| formula | symmetry | system | method | remark | result |
|---|---|---|---|---|---|
| cubic Ga$_4$GeS$_4$ | Pa$\bar{3}$ | Ga monovacancy | ML-HSE | further charges may be stable | (0/+) donor level above the valence band 0.68 eV |
| monoclinic TeSO$_4$ | Cc | N at the O position | an ML model of the study of a defect (r2SCAN, against HSE06's band edges, with one trapped carrier's self-interaction removed) | further charges may be stable | defect formation energy for a midgap Fermi level, minimized over the allowed atomic chemical potentials 2.74 eV |
| monoclinic lithium permanganate | P2$_1$/c | O monovacancy, in the growth that favours it most | ML-r2SCAN with HSE06 band edges | further charges may be stable | formation energy with the Fermi level at midgap 0.80 eV |
| cubic ruthenium | Fm$\bar{3}$m | dilute Mn dopant | ML-r²SCAN | - | solution energy E$_{sol}$ (elemental solute reference) -0.10 eV |
| tetragonal ordered AlSb$_{0.5}$P$_{0.5}$ | I$\bar{4}$2d | Mg at the Al position | an ML model of the study of a defect (r2SCAN+rVV10, against HSE06's band edges) | further charges may be stable | defect formation energy for a midgap Fermi level, minimized over the allowed atomic chemical potentials 0.72 eV |
| amorphous Mo63Mg37 oxide | - | - | ML-r2SCAN+rVV10 | a learned potential made the glass | density (d) 4.66 g/cm3 |
| hexagonal Ca$_2$CuZnSnAs | P$\bar{6}$m2 | - | ML-r²SCAN | - | modulus of elasticity in shear 37.9 GPa |
| I-42m Cu2ZnGeSe4(001) on R-3m YOF(0001) | - | - | ML-r2SCAN+rVV10 with HSE06 band edges | - | ΔE$_v$ (film relative to the substrate) 2.89 eV |